Values estimated by a neural network for real and hypothetical materials:

Q: What does ML-r2SCAN+rVV10 give for a (0 1 0) slab of Cs6Nb5ReOCl4F30 (No. 1)?
A: The surface energy is 0.17 J/m².